Estimated by a model fitted to DFT

formula, symmetry, case, method, result
ZrSiO4, I41/amd, "Sn migration by the interstitial mechanism, zircon-type, charge +2", ML-r2SCAN, activation energy for migration 0.81 eV
GaN, P63mc, "mobile interstitial Mn [+1], wurtzite", ML-estimated r2SCAN, migration barrier 1.2 eV